Estimates for ideal, clean interfaces

Compound; Functional; Remark; Interfacial work of separation [J/m2]
Cr2O3(01-12)/WS2(0001) stack; ML-predicted r²SCAN+rVV10; -; 0.45
NbSb2(20-1)/Pt3Si(11-1) stack; ML-predicted r²SCAN+rVV10; -; 2.23
I41/amd Mo2N(001) on P-31m CdAs2O6(10-12); ML-predicted r²SCAN+rVV10; this method failed a lab check: work of separation; 2.25
Co2FeAl(110)/BaZnO2(01-12) stack; ML-predicted r²SCAN+rVV10; this method failed a lab check: work of separation; 1.56